Machine-learning estimates, not calculations

P6$_{3}$/mmc Mg(10$\bar{1}$1) grown on I4/mmm Ca$_{4}$P$_{2}$O(110) by ML-estimated r²SCAN+rVV10 (remark: this method failed a lab check: work of separation) → interface separation energy 0.7 J/m²
Pnma FeB(001) grown on F$\bar{4}$3m GaN(100) by ML-estimated r²SCAN+rVV10 (remark: this method failed a lab check: work of separation) → interface separation energy 3.8 J/m²
Pnma NiGe(001) grown on Fd$\bar{3}$m HfMo$_{2}$(100) by ML-estimated r²SCAN+rVV10 → interface separation energy 4.4 J/m²
P2$_{1}$/m PbTi$_{3}$O$_{7}$(100) grown on Ama2 Sr$_{2}$SnS$_{4}$(100) by ML-estimated r²SCAN+rVV10 → interface separation energy 0.9 J/m²
AgMg(110) on Ga2O3(100) (β-gallia structure) by ML-estimated r²SCAN+rVV10 (remark: this method failed a lab check: a work of adhesion's change between two substrates) → work of interfacial separation per unit area 0.8 J/m²
F$\bar{4}$3m InP(111)B grown on P6$_{3}$mc CdS(0001)A by ML-estimated r²SCAN+rVV10 → interface separation energy 2 J/m²
I$\bar{4}$3d Sc$_{4}$C$_{3}$(100) grown on Pca2$_{1}$ ZrO$_{2}$(100) by ML-estimated r²SCAN+rVV10 → interface separation energy 2.4 J/m²
Im$\bar{3}$m Cr(100) grown on Fm$\bar{3}$m LaMg$_{3}$(110) by ML-estimated r²SCAN+rVV10 → interface separation energy 2.2 J/m²
Im$\bar{3}$m Mo(111) grown on Pmn2$_{1}$ Cu$_{2}$MgSiSe$_{4}$(010) by ML-estimated r²SCAN+rVV10 (remark: this method failed a lab check: work of separation) → interface separation energy 2.2 J/m²
P6$_{3}$/mmc Hf(0001) grown on I4/mcm TiSb$_{2}$(110) by ML-estimated r²SCAN+rVV10 → interface separation energy 3.4 J/m²
R$\bar{3}$m Pt$_{3}$Te$_{4}$(0001) grown on I4$_{1}$/amd TbPO$_{4}$(100) by ML-estimated r²SCAN+rVV10 (remark: this method failed a lab check: work of separation) → interface separation energy 0.3 J/m²
Fm$\bar{3}$m Al(100) grown on F$\bar{4}$3m NbRuSb(110) by ML-estimated r²SCAN+rVV10 (remark: this method failed a lab check: work of separation) → interface separation energy 2.6 J/m²